Calculated results with some random noise added

We ran approximate HSE on the (Al_Hf–Ta_Hf) defect complex in ordered Hf0.5Zr0.5O2 (#7) (chemically ordered alloy) (remark: some electrons of Al_Hf–Ta_Hf(-4) may be the host's own; Al_Hf–Ta_Hf(-4) may not be converged) and found that its (2-/4-) CTL above the VBM is 5.23 eV.